Output of a DFT surrogate for known or invented materials.

Crystal & Theory & Remark & Rigid work of separation [J/m^2] \\
\hline
crystalline Hf3TiN4–alumina interface, interfacial oxygen 7 nm⁻² & ML-r²SCAN & a learned potential made the glass & 4.54 \\
barium monosilicide–alumina interface & ML-r²SCAN & a learned potential made the glass & 1.77 \\
PdPt–hafnium silicate interface & ML-r²SCAN & a learned potential made the glass & 0.71 \\
crystalline W3Ru–zirconia interface & ML-r²SCAN & a learned potential made the glass & 3.07 \\
Tc3Ag–alumina interface & ML-r²SCAN & a learned potential made the glass & 1.00 \\
Fe3Ir–alumina interface, interfacial oxygen 4.5 nm⁻² & ML-r²SCAN & a learned potential made the glass & 2.14 \\
In3Ti–hafnium oxide interface & ML-r²SCAN & a learned potential made the glass & 0.99 \\
Rh3Re–silica interface & ML-r²SCAN & a learned potential made the glass & 0.62 \\